Estimates from a network trained on simulations for materials that may not exist (not simulated directly).

When monoclinic Te₅Al₂Sb₅ (C2/m) is calculated with ML-r2SCAN+rVV10, the ħω_p (max) is 2.9 eV.

We ran ML-r²SCAN on monoclinic Se₂Au₄AsP₃ (Pm) and found that its ħω_p (max) is 3.6 eV.